A fitted model's guesses for known or invented materials.

Calculations on InxAl1−xP (x = 0.8125)/ZnS1−xTex (x = 0.6875) (substrate: InP(001)) with ML-HSE06+SOC (remark: this method failed a lab check) yield a valence band offset E_v(In0.8125Al0.1875P) − E_v(ZnS0.3125Te0.6875) of -0.29 eV.